Estimates, from a fitted model

ML-estimated bulk modulus [GPa]:
CaCu2: 64
TiSCl: 25
In0.8V0.2IO (Pmmn): 29
NaY(SiO3)2: 90
SrLiF3: 79
HoNO4: 90
BaSeS: 40
CrIr2Te4: 74